Machine-learning estimates, not calculations

Calculations on ThSe2(101) [Pnma] on top of Th3N4(0001) [R-3m] with ML-r²SCAN+rVV10 yield a work per unit area to separate the interface into two free surfaces of 0.76 J m⁻².
Calculations on TiSi2(001) [Fddd] on top of NbB2(0001) [P6/mmm] with ML-r²SCAN+rVV10 yield a work per unit area to separate the interface into two free surfaces of 4.81 J m⁻².